Machine-learning estimates, not calculations

crystal  symmetry  case  functional  migration barrier [eV]
Cu2O  Pn-3m  Nb migration by the interstitial mechanism, cuprite, charge +5  ML-r2SCAN meta-GGA  1.16
β-Ga2O3  C2/m, monoclinic  V(Ga)-mediated Re(Ga) diffusion, +1 charge state  estimated r2SCAN meta-GGA  2.97
Al2O3  R-3c  Nb migration by the vacancy mechanism, corundum, on Al's site, paired with a vacancy of Al, charge -1  surrogate r2SCAN meta-GGA  2.83
SrTiO3  I4/mcm  Se migration by the interstitial mechanism, tetragonal, charge 0  surrogate r2SCAN meta-GGA  1.2